Machine-learning estimates, not calculations

crystal & theory & work of separation per unit area [J m⁻²] \\
\hline
cubic LaSn$_{3}$ (100) with a cubic LuPd (100) overlayer & ML-predicted r2SCAN+rVV10 & 3 \\
hexagonal Ru (0001) with a D0a TaNi$_{3}$ (010) overlayer & ML-predicted r2SCAN+rVV10 & 5 \\